To the reader: each result here is what a machine-learned model estimates the named functional would give, not a calculation or measurement. Some random noise has been added.

The ML-r2SCAN prediction for the relaxed work of separation of a film of TiN (001) on TiB (210) with 2.6e14 atoms/cm² of chlorine at the interface (remark: not checked against measurements) is 0.3 J m⁻².
The ML-HSE06 Eb for neutral defects (isolated defects minus complex) for the complex formed by a substitutional oxygen impurity at the tellurium site and the vanadium interstitial in zinc-blende CdTe (F-43m) is 2.2 eV.
As for the In (101)/Sr-terminated SrVO₃ (001) stack with an amount of manganese equivalent to 0.38 ML between the layers (remark: not checked against measurements), the relaxed work of adhesion with ML-r2SCAN comes out at 0.7 J m⁻².
ML-HSE06 predicts the binding energy (energy released when two neutral defects form a neutral pair) for a single carbon atom replacing W in the first coordination shell of the oxygen adatom in 1L-WSe₂ to be about 1.38 eV.
The table lists the ML-r2SCAN+rVV10 relaxed separation energy per unit area for Al (001)/β-gallia-structured Ga₂O₃ (010) with 5.1e14 silicon atoms per square centimetre between film and substrate (remark: this method failed a lab check: a work of adhesion's change between two substrates) as 1.7 J m⁻².
Result for substitutional aluminum at the interface that Si (001) forms with a-Sn₀.₆Zn₀.₄O₁.₆ (remark: an idealized interface; a learned potential made the glass), ML-r2SCAN level, interfacial dopant segregation energy: -1.0 eV.
For a system consisting of a film of Tl (0001) on O-terminated PtCoO₂ (0001) with 7.9 fluorine atoms per square nanometre at the interface (remark: not checked against measurements), the ML-r2SCAN interfacial work of separation is 1.4 J m⁻².
The value we adopt for the ML-r2SCAN segregation energy per dopant atom of the antimony-on-Ge substitution at the boundary between Ge (111) and a film of ZrGe₂ (C49) (remark: an idealized interface) is about -1.6 eV.
In ML-r2SCAN, the relaxed film-substrate work of separation associated with Ta (110)/baddeleyite-structured HfO₂ (1̄11) with 1 ML of nitrogen between film and substrate (remark: not checked against measurements) is 1.02 J m⁻².
For the Ta-S pair (Taᵢ–S_Ge) in α-Ge, the ML-HSE06 E_bind (energy cost of separating the pair) for neutral defects is 1.9 eV.
The relaxed interfacial work of separation obtained with ML-r2SCAN+rVV10 for a film of Mg (0001) on TiB (210) with 8.9 atoms/nm² of oxygen at the interface (remark: this method has passed no lab check, and failed one on pairs that react) is 1.3 J m⁻².
Next is the Pd (111)/corundum-structured In₂O₃ (112̄0) stack with boron impurities at 1.3e15 cm⁻² between the layers (remark: this method failed a lab check: a work of adhesion's change between two substrates), where ML-r2SCAN+rVV10 puts the work of separation (relaxed, with the impurity staying on whichever surface gives the lower energy) at 2.0 J m⁻².
Our ML-HSE06 estimate of the neutral-interstitial binding energy for an extra oxygen atom between lattice sites trapped by a dopant-vacancy complex of composition Se3V in diamond-cubic Ge (Fd-3m, No. 227) is 0.50 eV.
The ML-HSE06 data give the binding energy (positive if they attract) (between neutral defects) for the bismuth-nitrogen pair (Bi_Si–N_O) in alpha-quartz silicon(IV) oxide (P3_221) as about 5.2 eV.
The ML-HSE06 complex binding energy (positive if bound) for neutral defects for the Ni_i–Pt_i pair in zincblende SiGe (compositionally ordered alloy) is 0.9 eV.
The ML-HSE06 result for the binding energy for neutral pair from neutral constituents (positive if bound) of a Ta–Ta defect pair (Ta_{Si}–Ta_{Si}) in Si is 2.8 eV.
Applied to diamond-cubic Ge containing a single cobalt interstitial attached to a monovacancy with three As substituted in its first shell (remark: all defects neutral), ML-HSE06 gives the stepwise interstitial binding energy as 3.00 eV.
With exchange and correlation described by ML-HSE06, the binding energy (positive if they attract) (between neutral defects) for the In–C complex (In_Ge–C_i) in α-germanium is 0.7 eV.
